Output of a DFT surrogate for materials that may not exist.

| formula | symmetry | system | functional | remark | trap level Et − Ev (+/0) [eV] |
|---|---|---|---|---|---|
| ZrBaN₂ | P4/nmm | C_N defect | ML-r2SCAN with HSE06 band edges | further charges may be stable | 0.45 |
| Pt₃MnO₆ | Cmmm | Eu_Mn defect | ML-r2SCAN with HSE06 band edges | further charges may be stable | 0.90 |
| Ba₂B₄Se₁₃ | P2₁/c | Br_Se defect | ML-HSE06 | further charges may be stable | 0.83 |
| V2B2O5 | Pna21 | C on B's site | ML-r2SCAN with HSE06 band edges | further charges may be stable | 1.54 |
| GaInCu₂Te₂Se₂ | C2 | Au_Cu defect | ML-HSE06 | further charges may be stable | 0.21 |
| GaY₂LaO₆ | Cmc2₁ | v_O defect | ML-HSE06 | further charges may be stable | 4.22 |
| CrNaS₂ | R3̄m | Sᵢ defect | ML-r2SCAN+rVV10 with HSE06 band edges | further charges may be stable | 0.55 |
| CdGeP2 | I-42d | In on Ge's site | ML-DD-RSH-CAM | further charges may be stable | 0.01 |